BiSc₃O₆ (R3̄m) by ML-r2SCAN+rVV10 shifted to the HSE06 gap → direct absorption coefficient at 589 nm 0.0 per μm